Surrogate-model predictions

3C-SiC, Al_Si-N_i complex by ML-estimated HSE06 → binding energy with pair and constituents neutral 1.83 eV
alpha-quartz SiO2, nearest-neighbor pair of an O interstitial and substitutional N on the O sublattice by surrogate HSE06 → binding energy (positive if they attract) (N_O(+1) + O_i(0) → N_O–O_i(+1)) 2.53 eV
monoclinic hafnium oxide (No. 14), complex of vanadium in an interstitial position and a N dopant on an O site by ML-HSE → association energy (N(O)⁻ + vanadium(i)⁰ → (N(O)–vanadium(i))⁻, positive = bound) 0.26 eV
wurtzite GaN, Mn_Ga-Fe_i complex by ML-predicted HSE06 → binding energy (positive if they attract) (Mn_Ga(+1) + Fe_i(+1) → Mn_Ga–Fe_i(+2)) 0.92 eV
cubic BN, Fe_B-S_N complex by ML-predicted HSE06 → energy released by the reaction Fe_B(-1) + S_N(+1) + e⁻ → Fe_B–S_N(-1) 1.32 eV
β-Ga2O3, Y at a Ga site beside a Be atom occupying a Ga site by estimated HSE06 → neutral-state association energy 0.31 eV